Machine-learning estimates for possibly hypothetical materials

ML-r2SCAN run on Cu with Ti in solid solution (400 K) finished: grain-boundary segregation free energy ΔG_seg = -0.48 eV
ML-r2SCAN run on Al with Hf in solid solution (500 K) finished: grain-boundary segregation free energy ΔG_seg = -0.34 eV
ML-r2SCAN run on Bi in Co at 800 K finished: grain-boundary segregation free energy ΔG_seg = -1.05 eV
ML-r2SCAN run on Ag with Tl in solid solution (600 K) finished: grain-boundary segregation free energy ΔG_seg = -0.24 eV